Machine-learning estimates, not calculations

Q: What does ML-estimated HSE06 give for a single Cl interstitial and the Y_Mg substitutional defect side by side in periclase (MgO)?
A: The binding energy (positive if they attract) (Y_Mg(+1) + Cl_i(0) → Y_Mg–Cl_i(+1)) is 0.26 eV.

Q: What does ML-HSE06 give for one La atom in place of a host W atom and one N atom in an interstitial position on neighbouring sites in tungstenite (WS2) in P63/mmc?
A: The binding energy associated with La_W(0) + N_i(+1) → La_W–N_i(+1) is 0.99 eV.

Q: What does ML-estimated HSE06 give for a complex of B substituting for Al and Sn in place of one Al atom in wurtzite AlN?
A: The binding energy (attraction positive) for B_Al(0) + Sn_Al(-1) → B_Al–Sn_Al(-1) is 0.72 eV.

Task: estimate the ML-predicted HSE06 result for the Al_Ce-Zr_Ce pair in fluorite CeO2.
Answer: pair binding energy (Al_Ce(+1) + Zr_Ce(0) → Al_Ce–Zr_Ce(+1)) 0.51 eV

Q: What does ML-predicted HSE06 give for the H_i-H_i complex in cubic Y2O3 in Ia-3?
A: The binding energy of the pair in charge state -2 is -0.29 eV.

Task: estimate the surrogate HSE06 result for fluorine substituting for silicon next to gallium in place of one silicon atom in 4H-SiC.
Answer: complex binding energy for total charge -1 0.43 eV

Task: estimate the ML-predicted HSE06 result for a nearest-neighbor pair of La replacing a Zn atom and Hf substituting for Zn in wurtzite ZnO in P63mc.
Answer: binding energy with pair and constituents neutral -0.55 eV

Q: What does ML-predicted HSE06 give for substitutional magnesium on the zirconium sublattice paired with the hafnium vacancy in HfZrO4 in Pc (an ordered alloy)?
A: The binding energy (positive if they attract) (between neutral defects) is 1.5 eV.

Q: What does ML-estimated HSE06 give for Ti on Si's site next to W on Si's site in silicon?
A: The binding energy for Ti_Si(0) + W_Si(0) → Ti_Si–W_Si(0) is 0.49 eV.

Task: estimate the ML-HSE06 result for Ge on Ga's site next to W on Ga's site in beta-Ga2O3 in C2/m.
Answer: fixed-charge binding energy (q = +1) -0.05 eV

Q: What does estimated HSE06 give for Hf on Zr's site next to interstitial Ni in monoclinic ZrO2 in P21/c?
A: The binding energy, neutral complex from neutral partners is 0.06 eV.

Task: estimate the surrogate HSE06 result for the nearest-neighbour pair of Li on the Si sublattice and the Li interstitial in orthorhombic Si2N2O.
Answer: binding energy (positive if they attract) (between neutral defects) 6.43 eV

Task: estimate the surrogate HSE06 result for the first-neighbour pair formed by the C-on-Ge substitution and F substituting for O in quartz-type GeO2.
Answer: energy released by the reaction C_Ge(0) + F_O(-1) → C_Ge–F_O(-1) 0.89 eV

Task: estimate the surrogate HSE06 result for C substituting for B next to a Ga atom occupying a N site in h-BN in P63/mmc.
Answer: defect-pair binding energy for C_B(+1) + Ga_N(+1) → C_B–Ga_N(+2) 0.64 eV

Task: estimate the ML-estimated HSE06 result for substitutional Zn on the Si sublattice beside Si on the Hf site in hafnon, HfSiO4.
Answer: binding energy (positive if they attract) (Fermi level at mid-gap) 0.84 eV

Q: What does ML-predicted HSE06 give for F replacing an As atom paired with S in place of one As atom in In0.5Ga0.5As, with In and Ga in alternate (001) planes (the real alloy is mostly random)?
A: The binding energy (positive if they attract) (F_As(+2) + S_As(+1) → F_As–S_As(+3)) is -0.33 eV.

Q: What does ML-predicted HSE06 give for B on Al's site next to Se on O's site in θ-Al2O3?
A: The pair binding energy for a Fermi level at the valence band's top is 1.31 eV.

Task: estimate the ML-estimated HSE06 result for the Cu_Zr-Y_Zr complex in zircon-type ZrSiO4.
Answer: association energy for Cu_Zr(0) + Y_Zr(-1) → Cu_Zr–Y_Zr(-1) 0.34 eV

Q: What does surrogate HSE06 give for the nearest-neighbour pair of a vacancy left by a missing Sn atom and the Li interstitial in rutile SnO2 in P42/mnm?
A: The binding energy in the neutral charge state is 2.81 eV.

Q: What does surrogate HSE06 give for a vacancy of In next to interstitial Ni in bixbyite In2O3?
A: The binding energy associated with v_In(-3) + Ni_i(+2) → v_In–Ni_i(-1) is 4.44 eV.

Task: estimate the ML-HSE06 result for the V_Hf-Fe_i pair in monoclinic HfO2.
Answer: neutral-state association energy 6.93 eV

Q: What does ML-HSE06 give for N on C's site next to interstitial Ni in diamond?
A: The equilibrium binding energy at the conduction band's bottom is 1.68 eV.

Q: What does ML-predicted HSE06 give for P on Zn's site next to interstitial Li in InGaZnO4 in P2/m (an ordered alloy)?
A: The binding energy (positive if they attract) (between neutral defects) is -0.15 eV.

Q: What does surrogate HSE06 give for a single Al atom replacing Sn next to one W atom in place of a host Sn atom in α-SnO in P4/nmm?
A: The stabilization energy of the pair in Al_Sn(-1) + W_Sn(+2) → Al_Sn–W_Sn(+1) is 0.54 eV.